MgZn$_{3}$Sb$_{2}$O (No. 2), Co$_\text{O}$ by ML-r2SCAN+rVV10 with HSE06 band edges (remark: further charges may be stable) => E(0/+1) - E$_{VBM}$ 0.01 eV
BaTiO$_{3}$ (No. 140), Cl$_\text{O}$ by ML-r2SCAN with HSE06 band edges (remark: further charges may be stable) => E(0/+1) - E$_{VBM}$ 3.27 eV
In$_{6}$TeO$_{12}$ (No. 148), H$_\text{i}$ by ML-r2SCAN with HSE06 band edges (remark: further charges may be stable) => E(0/+1) - E$_{VBM}$ 2.85 eV
Ca$_{2}$SiS$_{4}$ (No. 62), As$_\text{S}$ by ML-r2SCAN with HSE06 band edges (remark: further charges may be stable) => E(0/+1) - E$_{VBM}$ 1.21 eV
PbTe (No. 225), Br$_\text{Te}$ by ML-r2SCAN+rVV10 with HSE06 band edges (remark: further charges may be stable) => E(0/+1) - E$_{VBM}$ 1.10 eV
LaYO3 (Pnma), Pr on Y's site by ML-HSE06 (remark: further charges may be stable; 4f levels left out) => E(0/+1) - E$_{VBM}$ 0.58 eV
NbO2 (I41/a), Cl on O's site by ML-r2SCAN with HSE06 band edges (remark: further charges may be stable) => E(0/+1) - E$_{VBM}$ 1.17 eV
C$_{9}$H$_{7}$NS (No. 19), O$_\text{N}$ by ML-HSE06 (remark: further charges may be stable) => E(0/+1) - E$_{VBM}$ 1.31 eV
AsAu$_{3}$S$_{4}$ (No. 9), Ba$_\text{Au}$ by ML-r2SCAN+rVV10 with HSE06 band edges (remark: further charges may be stable) => E(0/+1) - E$_{VBM}$ 1.25 eV
Ag$_{10}$Si$_{4}$O$_{13}$ (No. 2), Bi$_\text{O}$ by ML-r2SCAN with HSE06 band edges (remark: further charges may be stable) => E(0/+1) - E$_{VBM}$ 0.99 eV
TiCoAs (F-43m), W on As's site by ML-HSE06 (remark: further charges may be stable) => E(0/+1) - E$_{VBM}$ 1.01 eV
SnS$_{2}$ (No. 43), Br$_\text{S}$ by ML-HSE06 (remark: further charges may be stable) => E(0/+1) - E$_{VBM}$ 2.04 eV
Sr2CaCuO4 (Cmcm), interstitial Sr by ML-r2SCAN with HSE06 band edges (remark: further charges may be stable) => E(0/+1) - E$_{VBM}$ 2.80 eV
ZnGa2GeN4 (I-42m), Ge on Ga's site by ML-r2SCAN with HSE06 band edges (remark: further charges may be stable) => E(0/+1) - E$_{VBM}$ 3.01 eV
perovskite LaLuO$_{3}$, Lu$_\text{i}$ by ML-r2SCAN with HSE06 band edges (remark: further charges may be stable) => E(0/+1) - E$_{VBM}$ 5.04 eV
Al$_{6}$WO$_{12}$ (No. 148), V$_\text{Al}$ by ML-r2SCAN with HSE06 band edges (remark: further charges may be stable) => E(0/+1) - E$_{VBM}$ 1.28 eV